Neural-network predictions for materials that may not exist.

ML-r2SCAN predicts that SbCu<sub>8</sub>Au<sub>4</sub>Zn in I4/mcm has a ρ(300 K) of 11.5 micro-ohm cm.
ML-r2SCAN gives Sc<sub>5</sub>Ge<sub>3</sub> in P6<sub>3</sub>/mcm a ρ(300 K) of 87 micro-ohm cm.
ML-r2SCAN predicts that Ba<sub>12</sub>Bi<sub>5</sub>Ir<sub>2</sub>Pd in P2<sub>1</sub>/c has a ρ(300 K) of 211 micro-ohm cm.
ML-r2SCAN predicts that CuAg<sub>8</sub> in I4/mmm has a ρ(300 K) of 2.49 micro-ohm cm.
ML-r2SCAN gives Th3Al14Co7Si9 in Pbcm a ρ(300 K) of 70 micro-ohm cm.
ML-r2SCAN predicts that NdMg<sub>12</sub> in I4/mmm has a ρ(300 K) of 12.8 micro-ohm cm.
ML-r2SCAN gives La<sub>4</sub>BaAg<sub>12</sub> in Im-3m a ρ(300 K) of 53 micro-ohm cm.
ML-r2SCAN gives CoNi<sub>2</sub>Ir in P2/m a ρ(300 K) of 8.3 micro-ohm cm.